Machine-learning estimates, not calculations

compound  symmetry  case  method  remark  result
4H-SiC  -  Ti_Si-Ti_Si pair  ML-estimated HSE06  shallow levels aren't counted  0/-1 level below the conduction band minimum 0.29 eV
α-quartz SiO2  -  complex of a Zn_Si substitution and a H_i interstitial  surrogate HSE06  shallow levels aren't counted  distance of the -1/-3 level below the conduction band 0.28 eV
Si3N4  P63/m  As migration by the interstitial mechanism, β-phase, charge 0  surrogate HSE06  -  migration barrier 0.26 eV
crystalline InGaZnO4, with Ga and Zn ordered in rows  -  Sn on Ga's site next to Ti on Zn's site  ML-HSE06  -  binding energy (positive if they attract) (between neutral defects) -0.6 eV
zinc-blende InP  -  Be substituting for In in the first coordination shell of an interstitial Cr atom  ML-predicted HSE06  -  binding energy with pair and constituents neutral 1.76 eV
bulk 2H-MoS2  -  complex of As on the Mo site and F substituting for S  ML-estimated HSE06  -  energy released by the reaction As_Mo(-1) + F_S(+1) → As_Mo–F_S(0) 1.12 eV
zircon, ZrSiO4  -  complex of arsenic at an oxygen site and selenium in place of one oxygen atom  ML-HSE06  shallow levels aren't counted  ε(+2/+1) − E_V 2.06 eV
CaF2  -  vacancy-assisted Cl on F sites (with V_F) in charge state +3, fluorite-type  surrogate HSE06  -  rate-limiting migration barrier 1.86 eV
HfO2  P21/c  Fe migration by the vacancy mechanism, monoclinic, on Hf's site, paired with a vacancy of Hf, charge -4  ML-predicted r2SCAN  -  migration barrier 2.65 eV
α-Al2O3  -  extra, interstitial O atom beside P substituting for O  ML-estimated HSE06  shallow levels aren't counted  energy of the +3/+2 transition above the valence band top 2.22 eV
monoclinic ZrO2  P21/c  nearest-neighbour pair of Ta on the Zr sublattice and the Mn interstitial  surrogate HSE06  shallow levels aren't counted  (-1/-2) level measured from the valence band maximum 5.17 eV
Si-I  -  nearest-neighbour pair of In on the Si sublattice and Be on the Si sublattice  ML-estimated HSE06  shallow levels aren't counted  thermodynamic charge transition level (-1/-2) from the valence band 0.58 eV
diamond (C)  -  O_C-Te_C pair  surrogate HSE06  -  complex binding energy with E_F at the valence band's top 0.95 eV
MgO  Fm-3m  N replacing an O atom paired with interstitial C  surrogate HSE06  -  binding energy, neutral complex from neutral partners 3.03 eV
GeO2  -  B in interstitial configuration with charge -1, rutile  ML-HSE06  -  diffusion barrier 1.72 eV
LaAlO3  -  interstitial H [+1], rhombohedral  surrogate HSE06  -  rate-limiting migration barrier 0.5 eV